Estimates, from a fitted model

Table. ML-estimated thermal conductivity [W/(m K)].
O3 Sc1 V1, 7.0
YbP$_{0.7}$As$_{0.3}$, 2.74
SrSm2O4 (I-43d), 1.97
CsNaZnO2, 1.61
Re3S4Cl, 2.32
Hg1 I6 Zn2, 0.67
Na3AlAs2, 1.67
Ba2 S1, 7.2
As2Ni4S, 12.7
Au1 O1 Se2 Sm1, 1.35
Li2ZnSiO4 (Pc), 6.2
TbAlReO5, 4.22
Eu2ZnAs2, 1.34
As6 Fe10 Mn1, 2.84
Na1 Pd6 S8 Tb1, 2.18
Ba1 Cd1 Cu2 Te4, 1.95